Estimates from a network trained on simulations for known or invented materials:

ML-r2SCAN+rVV10 run on Cd3YSb3 (space group R-3, no. 148), (0001) face finished: ionization potential = 4.48 eV
ML-r2SCAN and r2SCAN+rVV10 run on Cs2BeSe2 (space group Cmmm) finished: ε_s = 6.6
ML-DFT-r2SCAN run on KPt2S3 (space group R-3m) finished: ε_s = 10.3
ML-DFT-HSE06 run on Be3In4Ga2As8 (space group R3m) finished: predicted band gap = 0.69 eV
ML-r2SCAN with HSE06's shift run on Si–B–Ge–O–N glass (26.6 at.% Si, 7.6 at.% B, 3.8 at.% Ge, 41.5 at.% O and 20.5 at.% N) (remark: a learned potential made the glass; this method failed a lab check) finished: predicted E_g (Tauc) = 4.92 eV
ML-DFT-r2SCAN run on lanthanum (space group P6_3/mmc, no. 194), Al in dilute solid solution finished: E_sol relative to the pure solute element = -0.65 eV
ML-r2SCAN with HSE06 band edges run on beryllium telluride (001) with a gadolinium monosilicide overlayer (remark: this method failed a lab check; 4f levels left out) finished: Schottky barrier height for electrons = 1.45 eV
ML-DFT-r2SCAN run on PuPt9Rh6W6 (space group Pmmm, no. 47) finished: predicted band gap = 0.00 eV
ML-DFT-r2SCAN run on Ge–Mg–O glass (24.5 at.% Ge, 13.2 at.% Mg and 62.3 at.% O) (remark: a learned potential made the glass) finished: low-frequency dielectric constant = 8.6
ML-DFT-r2SCAN run on Ba2ZnS2F2 (space group P-4m2, no. 115) (remark: without LO-TO splitting) finished: highest-frequency Γ mode without LO–TO splitting = 320 1/cm
ML-DFT-r2SCAN run on Al5V20Si3B2N10 (space group P-6m2, no. 187) finished: elastic shear modulus = 140 GPa
ML-DFT-HSE06 run on ZnMn2S4 (space group Fd-3m, no. 227) finished: predicted band gap = 0.00 eV
ML-DFT-r2SCAN run on Pd6AgAu5 (space group Cmmm, no. 65) finished: plasma energy = 5.60 eV
ML-DFT-PBEsol run on Ni5Al4Ge (space group P4/mmm, no. 123) finished: enthalpy of formation = -0.59 eV atom⁻¹
ML-DFT-r2SCAN run on InGaP2(110) with a Pt2Te3 overlayer finished: interface energy E_int = 0.53 J/m2
ML-DFT-r2SCAN run on AlGaAs2(110) with a HfNi2Si2 overlayer finished: interface energy E_int = 1.23 J/m2
ML-DFT-r2SCAN run on Ir dissolved in Al at 800 K finished: grain boundary segregation free energy = -0.62 eV
ML-r2SCAN with hybrid band edges run on interface between a-Al0.8Y0.2O1.5 and SiGe (remark: a learned potential made the glass; this method failed a lab check) finished: conduction-band offset (Al0.8Y0.2O1.5 minus SiGe) = 2.12 eV
ML-DFT-r2SCAN run on Al9Si3Pd4Pt2 (space group Imm2) finished: predicted band gap = 0.00 eV
ML-DFT-r2SCAN run on RhCu5Al6 (space group Cmmm, no. 65), (100) face finished: vacuum work function = 4.68 eV
ML-DFT-r2SCAN run on Na2LiSmWO6 (space group P-1, no. 2) finished: electron effective mass = 2.61 m_e
ML-DFT-r2SCAN run on aluminum antimonide (110) with a HfIr3 overlayer finished: interface energy E_int = 0.65 J/m2
ML-DFT-r2SCAN run on Ba2PF (space group Pmmn, no. 59), (112) face finished: ionization potential = 2.62 eV
ML-r2SCAN+rVV10 with HSE06 band edges run on tetragonal yttrium disilicide (103)/copper germanium selenide (010) Schottky contact (remark: this method failed a lab check) finished: Schottky barrier height for electrons = 0.01 eV
ML-DFT-HSE06 run on Bi8SnGe7Se20 (space group P3m1, no. 156) finished: predicted band gap = 0.80 eV
ML-DFT-HSE06 run on TiPdPb (space group P-4, no. 81) finished: predicted band gap = 0.54 eV
ML-DFT-HSE06 run on K6TaNb5Se18 (space group Pmm2, no. 25) finished: predicted band gap = 1.22 eV
ML-DFT-r2SCAN run on Zr4AuZn (space group P4/mmm) finished: enthalpy of formation = -0.33 eV atom⁻¹
ML-HSE06+SOC run on InxGa1−xAs (x = 0.3125)–AlAs1−xSbx (x = 0.25) heterointerface on GaSb(001) (remark: this method failed a lab check) finished: conduction-band offset (AlAs0.75Sb0.25 minus In0.3125Ga0.6875As) = 0.80 eV
ML-DFT-r2SCAN run on MgTi6Ge3P (space group P-6m2, no. 187) finished: plasma energy = 2.25 eV
ML-DFT-r2SCAN run on MgGa2SiN4 (space group P-42_1c, no. 114), (101) face finished: ionization potential = 4.98 eV
ML-r2SCAN+rVV10 run on TlNpCl6 (space group R-3m) finished: predicted band gap = 0.89 eV